Neural-network predictions (not calculations).

Formula; Functional; Remark; Work of separation [J m⁻²]
cubic Ni3Ge(100)/tetragonal MnGa(001); ML-r2SCAN+rVV10; this method failed a lab check; 5.0
orthorhombic Au2O3(010)/monoclinic ScNbO4(010), coincidence cell 4; ML-r2SCAN+rVV10; this method failed a lab check; 1.6
cubic BaSe(100)/tetragonal Ca2ZnN2(001); ML-r2SCAN+rVV10; this method failed a lab check; 0.5
orthorhombic YGe3(001)/trigonal BaMg2Sb2(0001); ML-r2SCAN+rVV10; this method failed a lab check; 0.9
tetragonal Ga2AsP(112) [zincblende (110)]/cubic CoAl(110); ML-r2SCAN+rVV10; this method failed a lab check; 2.4
orthorhombic HfSi2(010)/monoclinic Bi2O3(010); ML-r2SCAN+rVV10; this method failed a lab check; 2.0
fcc Pt(111)/monoclinic Mg3P2O8(011); ML-r2SCAN+rVV10; this method failed a lab check; 0.6
bcc Na(110)/SiC(110) [F-43m]; ML-r2SCAN+rVV10; this method failed a lab check; 1.4
tetragonal CdAs2(100)/tetragonal TlInTe2(110); ML-r2SCAN+rVV10; this method failed a lab check; 0.4
cubic Gd2O3(110)/tetragonal Ba3In2O6(001); ML-r2SCAN+rVV10; this method failed a lab check; 1.4
tetragonal Ti2N(110)/rhombohedral LaCuO2(01-12); ML-r2SCAN+rVV10; this method failed a lab check; 2.7
orthorhombic CsO(011)/rhombohedral Ba2PCl(10-14); ML-r2SCAN+rVV10; this method failed a lab check; 0.3
C2/m Nb6C5(021) on P63/mmc Mg(0001); ML-r2SCAN+rVV10; this method failed a lab check; 2.2
trigonal GeO2(10-11)/rhombohedral RbErS2(10-14); ML-r2SCAN+rVV10; this method failed a lab check; 1.2
marcasite-type CuSe2(010)/cubic BaO(100); ML-r2SCAN+rVV10; this method failed a lab check; 0.5
monoclinic Pt3Si(11-1)/orthorhombic LaYO3(001), coincidence cell 3; ML-r2SCAN+rVV10; this method failed a lab check; 2.0
tetragonal SnO2(100)/cubic CrN(100); ML-r2SCAN+rVV10; this method failed a lab check; 2.0
P4/nmm NaMgAs(101) on I41/amd ScPO4(110); ML-r2SCAN+rVV10; this method failed a lab check; 0.4
hexagonal Ta2AlC(0001)/tetragonal CuInS2(101); ML-r2SCAN+rVV10; this method failed a lab check; 3.1
rhombohedral NaYS2(10-14)/rhombohedral NaLuS2(10-14); ML-r2SCAN+rVV10; this method failed a lab check; 1.4
tetragonal TiAl(110)/tetragonal Ca4Sb2O(001); ML-r2SCAN+rVV10; this method failed a lab check; 1.1
C2/m NbAs2(10-1) on Fm-3m PoO2(111); ML-r2SCAN+rVV10; this method failed a lab check; 0.8
D03 Fe3Si(111)/cubic K2O(111); ML-r2SCAN+rVV10; this method failed a lab check; 1.3
delafossite PtCoO2(0001)/tetragonal BaTiO3(100), coincidence cell 2; ML-r2SCAN+rVV10; this method failed a lab check; 3.2